Predictions of a model fitted to DFT for possibly hypothetical materials (not calculations).

Task: estimate the ML-DFT (r2SCAN) result for BaGa12Pd6 [R-3m, no. 166].
Answer: λ × ρ_0 32.0 ×10⁻¹⁶ Ω m²